Predictions of a model fitted to DFT for real and hypothetical materials.

cubic GaAs(110) covered by hexagonal Hf(101̄1) by ML-r2SCAN+rVV10 with HSE06 band edges (remark: this method failed a lab check) => φBn 0.5 eV
P-3m1 TiTe2(0001) on Pnnm InS(100) by ML-r2SCAN+rVV10 with HSE06 band edges (remark: this method failed a lab check) => φBn 0.1 eV
rhombohedral GaBO₃(101̄1) covered by cubic Ir(110) by ML-r2SCAN+rVV10 with HSE06 band edges (remark: this method failed a lab check) => φBn 2.5 eV
Fd-3m HfMo2(110) on Pnma YF3(010) by ML-r2SCAN+rVV10 with HSE06 band edges (remark: this method failed a lab check) => φBn 3.0 eV
Pmmn CuTe(001) on Pnma CaSnO3(001), fit 2 by ML-r2SCAN+rVV10 with HSE06 band edges (remark: this method failed a lab check) => φBn 1.5 eV
TiO₂(112) [I4₁/amd] covered by tetragonal TaMoN(001) by ML-r2SCAN+rVV10 with HSE06 band edges (remark: this method failed a lab check) => φBn 0.2 eV
trigonal PtS₂(0001) covered by rhombohedral PdCoO₂(011̄2) by ML-r2SCAN+rVV10 with HSE06 band edges (remark: this method failed a lab check) => φBn 0.4 eV
Fm-3m Ca(100) on Pnma PbBi2S4(100) by ML-r2SCAN+rVV10 with HSE06 band edges (remark: this method failed a lab check) => φBn -0.3 eV